Estimates, from a fitted model

For each compound: ML-estimated fundamental gap [eV]; ML-estimated Debye temperature [K]; ML-estimated melting point [K]; ML-estimated average volume per atom [Å³]
LiHg3SbO6: 2.5, 220, 1037, 13.78
Fe0.9B0.1N [P63mc]: 0.63, 530, 1516, 9.62
NiTe0.3S0.7O4: 3.9, 460, 1290, 11.26
Er2Fe2S5 [Cmc21]: 1.1, 280, 1640, 19.62
Cr3O4 [C2/m]: 2.7, 620, 2232, 9.87
NaInPbS4: 2.0, 190, 892, 24.9
Sr2.98Ba0.02Bi1.06N0.97O0.05: 0.9, 260, 1669, 28.4
NiO2(SeN)2: 2.2, 240, 772, 16.02
Cs4CdI6: 4.2, 96, 790, 48.4
Ag12Sb4O13: 2.2, 160, 887, 15.21
Co2.83Ni0.17O4: 1.4, 520, 1753, 9.39
DyAgSe2: 1.8, 200, 1420, 24.8
CdGaAsSe: 1.4, 250, 1341, 25.1
YNb0.99Mo0.01O4: 4.6, 480, 2123, 12.29
Fe(BrO3)3: 2.5, 270, 577, 14.77
CrSnNO4: 2.3, 430, 1456, 12.29